These calculated values have been blurred a little, so none is exact

{"formula": "polar orthorhombic HfO2", "case": "interstitial H atom paired with the V_Hf defect at nearest-neighbour distance", "xc": "approximate HSE06", "remark": "the host may rearrange around v_Hf–H_i(+1); v_Hf(0) can rearrange into a lower defect; the host may rearrange around v_Hf(0); v_Hf can rearrange into a lower defect", "binding energy (positive if they attract) (v_Hf(0) + H_i(+1) → v_Hf–H_i(+1)) [eV]": 1.13}
{"formula": "4H-SiC", "sg": "P63mc", "case": "single O interstitial directly beside the Ga_Si substitutional defect", "xc": "approximate HSE06", "complex binding energy, Ga_Si(-1) + O_i(0) → Ga_Si–O_i(-1) [eV]": -0.14}